ML-DFT-r2SCAN gives Ag₂BiAlSe₄(010) surface (Pmn2₁, No. 31) a VBM depth below vacuum of 5.56 eV.
ML-DFT-r2SCAN predicts that the (111) surface of CaKPO4 (Cmcm) has a VBM depth below vacuum of 4.85 eV.